Surrogate-model predictions

compound; functional; remark; work of separation [J/m²]
TaN(100) [Fm-3m]/CdSnAs2(100) [I-42d]; ML-estimated r2SCAN+rVV10; this method failed a lab check: work of separation; 0.9
W(110) [Im-3m]/K2SO4(001) [Pnma]; ML-estimated r2SCAN+rVV10; this method failed a lab check: work of separation; 0.4
MnPt(110) [P4/mmm]/BaAu2P4(001) [Fddd]; ML-estimated r2SCAN+rVV10; this method failed a lab check: work of separation; 2.2
NbIr3(111) [Pm-3m]/ScPt3(111) [Pm-3m]; ML-estimated r2SCAN+rVV10; -; 5.4
P4/mmm TiAl(001) on P6/mmm TiB2(0001); ML-estimated r2SCAN+rVV10; -; 8.1
Pnma GdScO3(100) on Fm-3m Mg2Si(110); ML-estimated r2SCAN+rVV10; -; 1.2
Mg(0001) [P63/mmc]/BP(100) [F-43m]; ML-estimated r2SCAN+rVV10; this method failed a lab check: work of separation; 2
Pd3S(001) [Cmcm]/TiAl(101) [P4/mmm]; ML-estimated r2SCAN+rVV10; -; 3.4
PdCoO2(01-12) [R-3m]/BeTe(110) [F-43m]; ML-estimated r2SCAN+rVV10; this method failed a lab check: work of separation; 1
TiN(100) [Fm-3m]/VRh3(100) [Pm-3m]; ML-estimated r2SCAN+rVV10; -; 3
Ti3InN(100) [Pm-3m]/CrB(111) [Cmcm]; ML-estimated r2SCAN+rVV10; -; 4
FeCo(110) [Pm-3m]/CaGa2As2(11-20) [R-3m]; ML-estimated r2SCAN+rVV10; this method failed a lab check: work of separation; 2.4